Calculated results with some random noise added

| Formula | Symmetry | Case | Method | Remark | E_b (> 0 is attractive) for Al_Hf (q = +1) + F_O (q = +1) -> (Al_Hf-F_O) (q = +2) [eV] |
|---|---|---|---|---|---|
| HfO2 | Pca21 | Al on Hf's site next to F on O's site | approximate HSE06 hybrid DFT | the host may rearrange around Al_Hf–F_O(+2); the host may rearrange around Al_Hf(+1) | 0.59 |